However they are worded, all statements below give machine-learned estimates of the named method's results, not calculations or measurements. Some random noise has been added.

Turning to a single Pt interstitial trapped by a single Si3V defect in diamond-cubic Ge (Fd-3m) (remark: all defects neutral), the estimated HSE06 interstitial trapping energy amounts to about 4.7 eV.
The Eb (neutral defects, energy cost of separating the pair) that estimated HSE06 assigns to As on Si's site next to interstitial Cr in diamond cubic Si (Fd-3m) is 0.2 eV.
Note on Cu on Ge's site next to W on Ge's site in diamond-cubic Ge (Fd-3m): pair binding energy (energy released on pairing) for neutral defects with estimated HSE06 is 0.63 eV.
The estimated HSE06 prediction for the sequential binding energy (energy with which the preformed neutral cluster holds one further neutral interstitial) of an extra Co atom between lattice sites bound to the dopant-decorated vacancy MgV in Si is 2.5 eV.
With estimated HSE06, the binding energy E_b for neutral defects (isolated defects minus complex) for the Br_Ge–As_Ge pair in Ge is about 1.4 eV.
Estimated HSE06 predicts the binding energy (positive if they attract) (between neutral defects) for the Mg_Ge–Ca_Ge center in diamond-cubic germanium to be about 2.2 eV.
For reference, the estimated HSE06 E<sub>b</sub> for neutral pair from neutral constituents (energy cost of separating the pair) for the antimony–hydrogen complex (Sb<sub>Ge</sub>–H<sub>Ge</sub>) in α-Ge is 1.2 eV.
Result for diamond cubic Si (Fd-3m) containing one Mo atom in an interstitial position attached to a monovacancy with three Ga substituted in its first shell, estimated HSE06 level, trapping energy (energy released when the neutral cluster binds one more neutral interstitial): about 2.0 eV.
